Machine-learning estimates, not calculations

Q: What does ML-estimated r2SCAN+rVV10 give for face-centered cubic Rh(111)/hexagonal Pt<sub>2</sub>B(10-10)?
A: The separation work is 4.1 J/m^2.

Task: estimate the ML-estimated r2SCAN+rVV10 result for tetragonal Y<sub>2</sub>BiO<sub>2</sub>(101)/α-Li<sub>3</sub>N(10-10) (remark: this method failed a lab check: work of separation).
Answer: separation work 1.6 J/m^2

Q: What does ML-estimated r2SCAN+rVV10 give for cubic LaZn(110)/orthorhombic IrGe(001)?
A: The separation work is 2.9 J/m^2.

Q: What does ML-estimated r2SCAN+rVV10 give for orthorhombic Zn<sub>2</sub>SnO<sub>4</sub>(001) [spinel (100)]/hexagonal InN(11-20)?
A: The separation work is 1.9 J/m^2.

Q: What does ML-estimated r2SCAN+rVV10 give for P63/mmc Zr(0001) on P63/mcm Hf5Si3(0001)?
A: The separation work is 3.6 J/m^2.

Task: estimate the ML-estimated r2SCAN+rVV10 result for tetragonal NbTe<sub>4</sub>(100)/monoclinic Pt<sub>5</sub>Se<sub>4</sub>(001).
Answer: separation work 0.7 J/m^2

Q: What does ML-estimated r2SCAN+rVV10 give for Cu(111) on top of CaMoO<sub>4</sub>(112) (remark: this method failed a lab check: a work of adhesion's change between two substrates)?
A: The ideal work of separation (W<sub>sep</sub>) is 0.7 J/m^2.

Task: estimate the ML-estimated r2SCAN+rVV10 result for Fe4N (111) [Pm-3m] grown on BaNiO3 (10-10) [P63/mmc] (remark: this method failed a lab check: work of separation).
Answer: separation work 1.6 J/m^2

Task: estimate the ML-estimated r2SCAN+rVV10 result for cubic TiIr<sub>3</sub>(111)/tetragonal MoO<sub>2</sub>(101).
Answer: separation work 3.5 J/m^2

Q: What does ML-estimated r2SCAN+rVV10 give for tetragonal Pt<sub>2</sub>Si(112)/cubic SrTl(111)?
A: The separation work is 2.2 J/m^2.

Q: What does ML-estimated r2SCAN+rVV10 give for hexagonal GaN(0001)B/α-Li<sub>2</sub>O(111)?
A: The separation work is 1.9 J/m^2.

Task: estimate the ML-estimated r2SCAN+rVV10 result for Fm-3m Li2S(110) on P63mc PbI2(0001) [4H polytype].
Answer: separation work 0.2 J/m^2

Q: What does ML-estimated r2SCAN+rVV10 give for C11b TaNi<sub>2</sub>(001)/hexagonal close-packed Os(0001)?
A: The separation work is 5 J/m^2.

Task: estimate the ML-estimated r2SCAN+rVV10 result for tetragonal Pt<sub>2</sub>Si(112)/rhombohedral LaAlO<sub>3</sub>(01-12) (remark: this method failed a lab check: work of separation).
Answer: separation work 1.8 J/m^2

Q: What does ML-estimated r2SCAN+rVV10 give for rhombohedral Ti<sub>5</sub>Al<sub>2</sub>C<sub>3</sub>(0001)/rhombohedral NaYS<sub>2</sub>(10-14) (remark: this method failed a lab check: work of separation)?
A: The separation work is 1.6 J/m^2.

Q: What does ML-estimated r2SCAN+rVV10 give for CrB-type TaB(111)/tetragonal TaRu(110)?
A: The separation work is 5.3 J/m^2.